At the ML-r²SCAN level, Y3O4Cl [Cmcm] shows a first-order pressure coefficient of the electronic gap of 26 meV/GPa.
At the ML-r2SCAN shifted to the HSE06 gap level, K2VTe3O12 [R-3m] shows a photon energy hν at the 10 per micron onset of direct absorption of 3.8 eV.
According to ML-r²SCAN, Ag2MgBi2 [C2/m] has an optical absorption per unit volume of a small spherical particle in water between 400 and 700 nm of 13 μm²/μm³.
At the ML-r2SCAN shifted to the HSE06 gap level, RbMg4P3 [R-3m] shows an estimated onset energy in excess of the band gap E_g of 0.45 eV.
At the ML-r2SCAN+rVV10 level, GeSnO3 [P21/m] (at 300 K) shows a percentage contribution of four-phonon processes to the scattering of heat-carrying phonons of 12.
At the ML-r²SCAN level, VLa(PO4)F [C2/m] shows a phonon free energy at 298 K of 47 meV/atom.
At the ML-r2SCAN+U level, Cr4SF11 [C2] shows a phonon cutoff frequency of 649 cm-1.
According to ML-r²SCAN, AcZrSc2Ag5S9 [P-1] has a Debye temperature of 235 K.
At the ML-r²SCAN level, K2LiAlAs2 [Ibam] shows a mass per unit volume of 2.9 g cm⁻³.
At the ML-r2SCAN+rVV10 shifted to the HSE06 gap level, Al2H6C7SeN [P-1] shows an optical anisotropy Δn (589 nm) of 0.4.
According to ML-r2SCAN+rVV10 with HSE06 band edges, AgBr(100) (Fm-3m) contacted by TaNi2(110) (I4/mmm) (remark: this method failed a lab check) has a p-type Schottky barrier of 1.2 eV.
According to ML-r2SCAN+rVV10, Cs4HgSb2 (0001) [R-3m] (from the bulk band edges) has an electron affinity χ of 1.2 eV.
At the ML-r²SCAN level, SrCa4O5 [I4/m] shows a m_e* (∥ ab) of 0.6 m_0.
At the ML-r²SCAN level, MgAlGeF [C2/m] (T = 300 K) shows a c-axis lattice thermal conductivity of 2.0 W/m·K.
At the ML-r²SCAN level, Mg2Al4In6Co9 [C2/m] shows a CIELAB lightness of 76.
According to ML-r²SCAN, Sr4InGa3 [Pmm2] has a CIELAB lightness of 74.